Output of a DFT surrogate for known or invented materials (not simulated directly).

ML-GW (G0W0 from r²SCAN) run on orthorhombic Mg₃SbP (Ibca, orthorhombic) finished: predicted band gap = 2.08 eV
ML-HSE06 hybrid DFT run on monoclinic Li₂Rb₂USe₄ (C2/m, monoclinic) finished: predicted band gap = 2.39 eV
ML-HSE06 hybrid DFT run on KLa3GeMo3O16 (P-4) finished: predicted band gap = 4.74 eV
ML-HSE06 hybrid DFT run on orthorhombic CsLaPmAg₃Te₅ (Cmcm, orthorhombic) (remark: 4f levels left out) finished: predicted band gap = 1.55 eV
ML-HSE06 hybrid DFT run on monoclinic LiZrSCl₃ (P2/m, monoclinic) finished: predicted band gap = 2.89 eV
ML-DD-r²SCANH with spin-orbit coupling run on monoclinic K₁₁La₁₃N₂Se₃S₂₀ (P2₁, monoclinic) finished: predicted band gap = 2.50 eV
ML-HSE06 hybrid DFT run on monoclinic Sb₃Ni₄NbO₁₂ (Cm, monoclinic) finished: predicted band gap = 2.32 eV
ML-HSE06+D3 run on stannite Ag₂CdSnS₄ finished: predicted band gap = 1.38 eV
ML-GW (G0W0 from r²SCAN) run on orthorhombic Zr₂Ga₂BiSb₂₅O₄₈ (Pbcm, orthorhombic) finished: predicted band gap = 3.56 eV
ML-HSE06 hybrid DFT run on monoclinic Ho₄Al₆O₁₅ (C2/c, monoclinic) (remark: 4f levels left out) finished: predicted band gap = 6.18 eV
ML-HSE06 hybrid DFT run on rhombohedral Na₂MgSnS₄ (R3c, rhombohedral) finished: predicted band gap = 2.95 eV
ML-HSE06 hybrid DFT run on tetragonal CsRb₂Au₂Te₇ (I4/mmm, tetragonal) finished: predicted band gap = 0.00 eV
ML-HSE06 hybrid DFT run on orthorhombic Zn₂Ga₂SeSiAs₄ (Imm2, orthorhombic) finished: predicted band gap = 1.48 eV
ML-HSE06 hybrid DFT run on Zr3MoMn8 (R3m) finished: predicted band gap = 0.00 eV
ML-HSE06 hybrid DFT run on monoclinic Sr₃LaFe₄O₁₀ (Pm, monoclinic) finished: predicted band gap = 0.67 eV
ML-DD-RSH-CAM with spin-orbit coupling run on orthorhombic Rb₇CuAu₄O₂ (Immm, orthorhombic) finished: predicted band gap = 2.30 eV
ML-HSE06 hybrid DFT run on tetragonal RbTlO (P4/nmm, tetragonal) finished: predicted band gap = 1.77 eV
ML-HSE06 hybrid DFT run on triclinic Li₂NiW₂O₈ (P1̄, triclinic) finished: predicted band gap = 4.40 eV
ML-HSE06 hybrid DFT run on triclinic AlSi₅B₂₃ (P1, triclinic) finished: predicted band gap = 1.61 eV
ML-HSE06 hybrid DFT run on tetragonal CaPt₄MgSn₂ (I4̄2m, tetragonal) finished: predicted band gap = 0.00 eV
ML-HSE06 hybrid DFT run on trigonal LiMgScN₂ (P3m1, trigonal) finished: predicted band gap = 2.94 eV
ML-HSE06 hybrid DFT run on orthorhombic Sc₂AlN₃ (Cmc2₁, orthorhombic) finished: predicted band gap = 3.09 eV
ML-HSE06 hybrid DFT run on monoclinic Hf₂ZrTa₃N₉ (C2/m, monoclinic) finished: predicted band gap = 1.42 eV
ML-HSE06 hybrid DFT run on Ni(BF4)F (I-4) finished: predicted band gap = 6.26 eV